Machine-learning estimates, not calculations

formula & space group & case & theory & remark & result \\
\hline
GaN & - & interstitial vanadium adjacent to interstitial fluorine & estimated HSE06 & - & binding energy (positive if they attract) (between neutral defects) 3.31 eV \\
α-quartz SiO2 & - & Cd_Si substitutional defect with the N interstitial as its nearest neighbour & ML-HSE06 & shallow levels aren't counted & ε(+1/0) − E_V 1.71 eV \\
zinc-blende ZnTe & - & As on the Zn site paired with interstitial Cl & estimated HSE06 & - & binding energy associated with As_Zn(-1) + Cl_i(-1) → As_Zn–Cl_i(-2) -0.06 eV \\
monoclinic HfO2 & P21/c & Be_Hf-Li_Hf complex & surrogate HSE06 & - & defect-pair binding energy for Be_Hf(0) + Li_Hf(0) → Be_Hf–Li_Hf(0) 1.58 eV \\
h-BN & P63/mmc & Ti in place of one B atom beside Ga substituting for N & surrogate HSE06 & shallow levels aren't counted & position of the 0/-1 level above the VBM 3.31 eV \\
β-Ga2O3 & - & complex of interstitial Ga and a Li_i interstitial & surrogate HSE06 & shallow levels aren't counted & +2/0 level relative to the VBM 4.13 eV \\
fluorite CeO2 & - & Li_i defect directly beside Sc occupying one Ce site & ML-HSE06 & - & energy released by the reaction Sc_Ce(0) + Li_i(+1) → Sc_Ce–Li_i(+1) 0.6 eV \\
Si & Fd-3m & vacancy-mediated Li diffusion, diamond-cubic, on Si's site, paired with a vacancy of Si, charge +1 & estimated HSE06 & - & diffusion barrier 1.45 eV \\